Surrogate-model predictions

Strontium hopping between interstitial positions in silicon (Si) in Fd-3m, cubic (diamond-cubic, charge state +2) was studied in ML-estimated r²SCAN, where its migration barrier equals 1.49 eV.

Within surrogate r²SCAN, fluorine hopping between interstitial positions in titanium dioxide (TiO2) in I41/amd, tetragonal (anatase, charge state +1) is found to have a migration barrier of 1.65 eV.